Machine-learning estimates, not calculations

crystal; method; remark; work of separation [J/m²]
delafossite-type PdCoO2 (01−11) covered by CuAu (101); ML-r2SCAN+rVV10; this method has passed no lab check, and failed one on pairs that react; 1.77
film of Ti2AlN (0001) on B6P (01-12); ML-r2SCAN+rVV10; this method failed a lab check: work of separation; 5.24
K(110) on BaSO4(100) (baryte structure); ML-r2SCAN+rVV10; this method failed a lab check: a work of adhesion's change between two substrates; 0.79
film of Ti (0001) on NiSi2 (111); ML-r2SCAN+rVV10; -; 4
film of Bi2TeO6 (110) on Bi2MoO6 (110); ML-r2SCAN+rVV10; -; 0.98
I-4 ZnIn2Te4(100) on Fm-3m PbS(100); ML-r2SCAN+rVV10; -; 0.25
film of YSi (010) on Ni2Si (100); ML-r2SCAN+rVV10; -; 3.33
film of AlSb (111)B on BaMg2P2 (0001); ML-r2SCAN+rVV10; -; 1.15
film of Nb3B4 (101) on Ba2ZnAs2 (110); ML-r2SCAN+rVV10; this method failed a lab check: work of separation; 1.85
Fm-3m NdTe(100) on P21/c NdS2(100); ML-r2SCAN+rVV10; this method failed a lab check: work of separation; 0.85
film of LaSb5O12 (10-14) on tetragonal ZrO2 (100); ML-r2SCAN+rVV10; -; 1.46
film of BaZrO3 (100) on FeSe2 (001); ML-r2SCAN+rVV10; -; 0.73